Output of a DFT surrogate for materials that may not exist (not calculations).

Within ML-r2SCAN+rVV10 with HSE06 band edges, cubic CaTe (100) grown on cubic Si (111), fit 3 is found to have a valence band discontinuity ΔEv (positive if higher in CaTe) of -1.06 eV.
Within ML-r2SCAN with HSE06 band edges, an Al atom occupying a Zn lattice site in Zn2SiO4-II (remark: further charges may be stable) is found to have a transition level ε(+1/0) measured from the VBM of 4.74 eV.
the Au (110)–1L-BiOCl interface was studied in ML-r2SCAN+rVV10, where its unrelaxed separation energy per unit area equals 0.44 J m-2.
The (001) surface of Li5AlSi2O8 (C2) (from the bulk band edges) was studied in ML-r²SCAN, where its valence band maximum below the vacuum level equals 6.59 eV.
Within ML-r2SCAN+rVV10, an Ir (001)/Sr-terminated SrSnO3 (010) stack (remark: this method failed a lab check) is found to have a work of interfacial separation per unit area of 1.20 J m-2.
The (203) surface plane of ErVO4 (Cmce) (from the bulk band edges) was studied in ML-HSE06 (remark: 4f levels left out), where its valence band maximum below the vacuum level equals 8.79 eV.
Within ML-r²SCAN, Ba2VS3F2 (Pnma) is found to have a hole mass of 15.6 m₀.
A Si vacancy in Sn5Si11 (P1) was studied in ML-DD-RSH-CAM (remark: further charges may be stable), where its transition level ε(+1/0) measured from the VBM equals 0.06 eV.
Within ML-r²SCAN, NaRhRuO4 (Pnma) is found to have an average lattice thermal conductivity κL at 300 K without isotope scattering (Boltzmann transport equation, r2SCAN) of 14.1 W/m-K.
a film of hexagonal Cr2AlC (10-10) on orthorhombic perovskite YScO3 (001) was studied in ML-r2SCAN+rVV10 with HSE06 band edges (remark: this method failed a lab check), where its n-type SBH equals 2.67 eV.
Within ML-r2SCAN+rVV10, a film of Cu3Au-type VIr3 (110) on SiC (110) [F-43m] (remark: this method failed a lab check) is found to have an interface separation energy of 4.23 J m-2.
the PtSn–GaN (10-10) interface was studied in ML-r²SCAN, where its energy per unit interface area equals 1.69 J m-2.
Within ML-r2SCAN+rVV10, a Zn (0001)/OsO2 (110) stack (remark: this method failed a lab check) is found to have a work of interfacial separation per unit area of 1.69 J m-2.
La migration by the vacancy mechanism in Ca2La4Ge3Ru3O18 (P1) (charge: 3, path: the easiest) was studied in ML-r2SCAN+U on a learned potential's paths, where its migration energy equals 2.80 eV.
Within ML-HSE06, Rb3HfSc3Sn2Se10 (R3) is found to have a predicted band-gap energy of 1.70 eV.
Within ML-r2SCAN+rVV10, La(001) on WSi2(001) (molybdenum disilicide structure) (remark: this method failed a lab check) is found to have a work of interfacial separation per unit area of 3.21 J m-2.
Within ML-r2SCAN+rVV10, amorphous Hf0.8Al0.14La0.06O1.289N0.407 (remark: a learned potential made the glass) is found to have a mass per unit volume of 8.86 g/cm3.
Within ML-r²SCAN, Ba3(PO4)2 (R-3) is found to have a clamped-ion permittivity ε∞ computed with the r2SCAN functional of 3.01.
W3Ag3C (Fd-3m) was studied in ML-r²SCAN, where its predicted band-gap energy equals 0.00 eV.
Within ML-r²SCAN, Fe8Cu8Ga5Te4 (P4/mmm) is found to have a predicted band-gap energy of 0.00 eV.
The (101) surface plane of LaInSe3 (Pnma) was studied in ML-r²SCAN, where its surface formation energy equals 0.45 J m-2.
a SrGe0.25Sn0.75O3/BiSc0.75Al0.25O3 heterostructure on CaHfO3(001) was studied in an ML model of a dielectric-dependent hybrid with spin–orbit coupling (remark: this method failed a lab check), where its valence band discontinuity ΔEv (positive if higher in SrSn0.75Ge0.25O3) equals -1.39 eV.
Within ML-r²SCAN, a neutral Al vacancy in TiCr2Al (Fm-3m) (under aluminum-rich conditions) is found to have a formation energy of 3.08 eV.
KTlO2 (I-42d) was studied in ML-r²SCAN, where its E_f equals -1.12 eV/atom.
a Ge/ZnTe0.4375S0.5625 heterostructure on InP(001) was studied in ML-HSE06 with spin–orbit coupling (remark: this method failed a lab check), where its conduction band discontinuity ΔEc (positive if higher in ZnS0.5625Te0.4375) equals 0.66 eV.
Within ML-r²SCAN, Y7H2O7F5 (R3) is found to have a bulk modulus K of 126 GPa.
amorphous Ta0.64Si0.36O1.465N0.57 was studied in an ML model of a learned potential, where its density (d) equals 5.75 g/cm3.
the graphite–1L-WSSe (S side down) interface was studied in ML-r2SCAN+rVV10 with HSE06 band edges (remark: this method failed a lab check), where its n-type SBH equals 0.49 eV.
amorphous 69.3SiO2·23.5Ta2O5·7.2Y2O3 was studied in ML-r²SCAN (remark: a learned potential made the glass), where its form. energy equals -3.02 eV/atom.
CsHf7Ti4S16 (Cm) was studied in ML-HSE06, where its predicted band-gap energy equals 0.05 eV.
The Ru_Ta + Ta_Ru antisite pair in Ru2TaGe (Fm-3m) (charge: 0) was studied in ML-r²SCAN, where its formation energy of a close antisite pair equals 0.68 eV.
Within ML-HSE06 with spin–orbit coupling, In0.875Al0.125As/InAs0.8125Sb0.1875 on InP(001) (remark: this method failed a lab check) is found to have a valence band discontinuity ΔEv (positive if higher in In0.875Al0.125As) of -0.37 eV.